Surrogate-model predictions

ML-r2SCAN+rVV10 predicts that TiSi₂(010) (Cmcm) on a tetragonal Mo₅Si₃(110) substrate has a work of separation of 4.01 J/m².
ML-r2SCAN+rVV10 predicts that tetragonal Co₂B(101) on a tetragonal FePt(100) substrate has a work of separation of 3.62 J/m².
ML-r2SCAN+rVV10 gives P21/m HfSe3(10-1) on R3m GeTe(11-20) a work of separation of 0.37 J/m².
ML-r2SCAN+rVV10 predicts that cubic YNi₂(100) on an orthorhombic Ti₉Se₂(010) substrate has a work of separation of 2.7 J/m².